Formula & Symmetry & Case & Functional & Remark & Result \\
\hline
ScInO3 & Pnma, No. 62 & (121) surface plane & ML-RPBE & - & ΔE_H (RPBE) -0.27 eV \\
SrCuF4 & I4/mcm, No. 140 & (001) surface plane, from the bulk band edges & ML-DFT-HSE06 & - & valence band maximum below the vacuum level 9.36 eV \\
PbPd5Ga2 & I4/mmm, No. 139 & (114) surface plane & ML-DFT-r2SCAN & - & DFT-r2SCAN adsorption energy of atomic carbon 3.38 eV \\
melt-quenched amorphous Te0.73Y0.19Ti0.08Ox & - & - & ML-DFT-r2SCAN & a learned potential made the glass & εs 19.2 \\
P6/mmm ZrB2(0001) on Fm-3m F(111) & - & - & ML-r²SCAN+rVV10 & this method failed a lab check & work of interfacial separation 4.86 J m⁻² \\
Ta6Nb5IrPt2 & Ima2, No. 46 & - & ML-r²SCAN+D4, from the Fermi surface & - & mean plasma energy ħω_p 3.05 eV \\
Ba2Be3F10 & C2/m, No. 12 & - & ML-DFT-r2SCAN & - & electronic part of the relative permittivity at the r²SCAN level 2.17 \\
junction between LaSc0.75In0.25O3 and LaAl0.5Lu0.5O3, strained to KNbO3 (001) & - & - & an ML model of a dielectric-dependent hybrid with spin–orbit coupling & this method failed a lab check & conduction band discontinuity ΔEc (positive if higher in LaAl0.5Lu0.5O3) 0.23 eV \\
Mg2AgAsS4 & Fmm2, No. 42 & iron substituting for magnesium (FeMg) & ML-DD-RSH-CAM & further charges may be stable & (0/1+) defect level above the top of the valence band 0.60 eV \\
Bi3Mn2SbS8 & Cm, No. 8 & - & ML-DFT-HSE06 & - & estimated Eg 1.49 eV \\
melt-quenched amorphous Si0.49Sr0.41K0.06P0.04Ox & - & - & ML-r²SCAN+rVV10 & a learned potential made the glass & Young's modulus (Y) 58 GPa \\
YGa on AlP(001) & - & - & ML-DFT-r2SCAN & - & specific interfacial energy -0.37 J m⁻² \\
Mg5In2S8 & P-3m1 & - & ML-DFT-r2SCAN & - & electronic part of the relative permittivity at the r²SCAN level 4.99 \\
MgCdSe2 & P3m1 & Li on Cd's site, in the growth that favours it most & ML-r²SCAN+rVV10 with HSE06 band edges & further charges may be stable & energy of defect formation with the Fermi level at the gap centre 0.30 eV \\
YNb3SiNi2O10 & P-1 & - & ML-DFT-r2SCAN & - & estimated Eg 0.49 eV \\
SrO & Immm & Sr migration by the vacancy mechanism, charge: 2, path: the easiest & ML-r²SCAN on a learned potential's paths & - & E_mig 1.35 eV \\